README: all listed values are machine-learned estimates of what the stated method would give and should not be cited as calculations or measurements. Some random noise has been added.

The interstitial trapping energy obtained with surrogate hybrid DFT (HSE06) for the dopant-decorated vacancy Te2V in germanium after capturing one W atom in an interstitial position (remark: all defects neutral) is 2.26 eV.
As for the Mg-on-Si substitution at the Zr₅Pb₃/Si(001) interface (remark: an idealized interface), the segregation energy (final minus initial energy as the dopant leaves the semiconductor interior for the best interface site) with surrogate DFT (r2SCAN) comes out at about -2.7 eV.
When substitutional Zn on the Si site in the interfacial region of Cd/Si(111) (remark: an idealized interface) is treated with surrogate DFT (r2SCAN), the segregation energy (final minus initial energy as the dopant leaves the semiconductor interior for the best interface site) is about -1.3 eV.
The surrogate DFT (r2SCAN) result for the dopant segregation energy (best interface site relative to the semiconductor interior, negative if the interface is preferred) of the Zr_i defect at the interface between Ta₂B (relaxed from COD 1511330) and Si(110) (remark: an idealized interface) is about -2.0 eV.
Note that the surrogate hybrid DFT (HSE06) binding energy E_b (energy released on pairing) for neutral defects for the titanium-molybdenum pair (Tiᵢ–Mo_Ge) in α-germanium is 2.3 eV.
This section concerns the vacancy-dopant cluster P2V in Si after capturing one Cr atom in an interstitial position (remark: all defects neutral), whose stepwise interstitial binding energy in surrogate hybrid DFT (HSE06) is 3.02 eV.
The surrogate r²SCAN+rVV10 value of the work of adhesion (energy per area to part the interface into relaxed surfaces, leaving the impurity where the energy is lower) for the K(110)/MgO(110) boundary decorated with 1.33 ML of H (remark: this method failed a lab check: a work of adhesion's change between two substrates) is about 1.3 J/m2.
When interstitial O at the junction of Re and Si(111) (remark: an idealized interface) is treated with surrogate DFT (r2SCAN), the best-site segregation energy is 0.18 eV.
